{"formula": "ordered Cd0.2Hg0.8O", "sg": "P3m1, trigonal", "xc": "ML-r²SCAN, of the electrons alone, at long wavelengths", "optical birefringence": 0.214}
{"formula": "La3Ga5ZrO14", "sg": "P42/m", "xc": "ML-DFT-HSE06", "optical birefringence": 0.029}
{"formula": "CaZnGe2As4", "sg": "I-4, tetragonal", "xc": "ML-DFT-HSE06", "optical birefringence": 0.155}
{"formula": "V3Fe4P2N11", "sg": "Cmcm, orthorhombic", "xc": "ML-DFT-HSE06", "optical birefringence": 0.467}
{"formula": "RaNb2O6", "sg": "Pbam", "xc": "ML-DFT-r2SCAN", "optical birefringence": 0.253}
{"formula": "Mo3Se4S2", "sg": "C2/m, monoclinic", "xc": "ML-r²SCAN and r²SCAN+rVV10", "optical birefringence": 1.497}
{"formula": "Ca2MgMoN4", "sg": "Pmn2_1, orthorhombic", "xc": "ML-DFT-HSE06", "optical birefringence": 0.094}
{"formula": "Ba4Hf3O10", "sg": "I4/mmm, tetragonal", "xc": "ML-DFT-HSE06", "optical birefringence": 0.010}
{"formula": "tetragonal TlReO4", "xc": "ML-r²SCANh, of the electrons alone, at long wavelengths", "optical birefringence": 0.020}
{"formula": "ScAgO3", "sg": "P31m, trigonal", "xc": "ML-DFT-r2SCAN", "optical birefringence": 0.516}
{"formula": "FrPbLaCl6", "sg": "P3, trigonal", "xc": "ML-PBE0, of the electrons alone, at long wavelengths", "optical birefringence": 0.050}
{"formula": "ordered Mg0.5Hg0.5S", "sg": "P-4m2, tetragonal", "xc": "ML-r²SCAN, of the electrons alone, at long wavelengths", "optical birefringence": 0.049}
{"formula": "CaZn4O5", "sg": "P3m1, trigonal", "xc": "ML-DFT-r2SCAN", "optical birefringence": 0.020}
{"formula": "Ba3Zr2O7", "sg": "Cmmm, orthorhombic", "xc": "ML-DFT-HSE06", "optical birefringence": 0.018}
{"formula": "Zn3BeS4", "sg": "P-43m", "xc": "ML-DFT-HSE06", "optical birefringence": 0.000}
{"formula": "BaYAgO3", "sg": "Cmcm, orthorhombic", "xc": "ML-r²SCAN and r²SCAN+rVV10", "optical birefringence": 0.071}